crystal	space group	functional	m_h [mₑ]
orthorhombic CsLiPuSe3	Cmcm	ML-r2SCAN+rVV10	1.8
monoclinic CuMgV2O6	C2	ML-r2SCAN+U	5
monoclinic K3CrBr6	P21/c	ML-r2SCAN+U+rVV10	9
monoclinic Li3Y4Sc2Ag3S12	C2/c	ML-r2SCAN+rVV10	0.9